Machine-learning estimates, not calculations

alpha-quartz SiO2 in P3221, substitutional Re on the Si sublattice paired with a Cr_i interstitial | ML-predicted HSE06 (remark: shallow levels aren't counted) | transition level above valence band (+2/+1) 2.59 eV
α-Al2O3, nearest-neighbor pair of an extra, interstitial C atom and Nb replacing an Al atom | estimated HSE06 (remark: shallow levels aren't counted) | energy of the -2/-3 transition above the valence band top 7.9 eV